Output of a DFT surrogate for real and hypothetical materials.

ML-PBEsol+SOC predicts that YRe2 (Cccm) has a phonon-limited resistivity at 300 K of 58 μΩ cm.
ML-DFT-r2SCAN gives tetragonal P1 Ru1 Y1 (P4/nmm, no. 129) a phonon-limited resistivity at 300 K of 37.1 μΩ cm.
ML-DFT-r2SCAN gives cubic Mo8 Nb2 W1 (Pm-3m, no. 221) a phonon-limited resistivity at 300 K of 6.2 μΩ cm.
ML-DFT-r2SCAN predicts that cubic N3 O1 Ti4 (Pm-3m, no. 221) has a phonon-limited resistivity at 300 K of 28.0 μΩ cm.